Surrogate-model predictions

surrogate HSE06 gives P on Te's site next to Si on Zn's site in zinc-blende ZnTe (remark: shallow levels aren't counted) a transition level below conduction band (+1/-1) of 0.66 eV.
surrogate HSE06 predicts that the Mg_Si-Cu_i pair in α-quartz SiO2 (remark: shallow levels aren't counted) has a transition level below conduction band (0/-1) of 4.95 eV.
ML-estimated HSE06 gives a complex of a Ba atom occupying a Sn site and N at an O site in litharge-type SnO (remark: shallow levels aren't counted) a distance of the 0/-1 level below the conduction band of 0.3 eV.
ML-predicted HSE06 predicts that the Nb-on-Ti substitution and the S-on-O substitution on neighbouring sites in anatase TiO2 (remark: shallow levels aren't counted) has an energy of the +5/+3 transition below the conduction band bottom of 1.71 eV.
estimated HSE06 gives a nearest-neighbor pair of interstitial O and Sc at an Al site in wurtzite AlN (remark: shallow levels aren't counted) a transition level below conduction band (0/-2) of 2.61 eV.
ML-HSE06 predicts that substitutional molybdenum on the boron sublattice paired with an yttrium atom occupying a boron site in h-BN [P63/mmc] (remark: shallow levels aren't counted) has an energy of the 0/-1 transition below the conduction band bottom of 1.02 eV.
ML-HSE06 predicts that a complex of a V_O vacancy and a Na atom at an interstitial site in monoclinic HfO2 (remark: shallow levels aren't counted) has a distance of the +3/+1 level below the conduction band of 2.25 eV.
estimated HSE06 gives a single Fe atom replacing Ga and the Na-on-Ga substitution on neighbouring sites in cubic GaAs (remark: shallow levels aren't counted) a 0/-1 transition level relative to the CBM (downward) of 1.16 eV.
ML-HSE06 gives the Ag_Al-C_La complex in rhombohedral LaAlO3 (remark: shallow levels aren't counted) a transition level below conduction band (+2/+1) of 5.03 eV.
ML-predicted HSE06 predicts that a complex of Sc on the In sublattice and the V_O defect at nearest-neighbour separation in crystalline InGaZnO4, with Ga and Zn ordered in rows (remark: shallow levels aren't counted) has a +2/0 level below the conduction band minimum of 0.34 eV.
ML-predicted HSE06 predicts that Zr replacing a Sc atom next to interstitial Cl in bixbyite Sc2O3 (remark: shallow levels aren't counted) has a transition level below conduction band (-1/-2) of 0.42 eV.
estimated HSE06 gives cadmium substituting for gallium paired with an iron interstitial in wurtzite GaN [P63mc] (remark: shallow levels aren't counted) a +2/+1 transition level relative to the CBM (downward) of 2.73 eV.
surrogate HSE06 gives As on Zr's site next to Ga on Hf's site in Hf0.5Zr0.5O2 in hafnia's polar orthorhombic form, with Hf and Zr in alternate (001) planes (remark: shallow levels aren't counted) a transition level below conduction band (0/-2) of 1.98 eV.
surrogate HSE06 predicts that a complex of Lu on the Zr site and an extra, interstitial O atom in m-ZrO2 (remark: shallow levels aren't counted) has a -1/-3 transition level relative to the CBM (downward) of 2.54 eV.
estimated HSE06 predicts that S on the O sublattice immediately neighbouring a single N interstitial in wurtzite ZnO (remark: shallow levels aren't counted) has a distance of the +4/+2 level below the conduction band of 2.33 eV.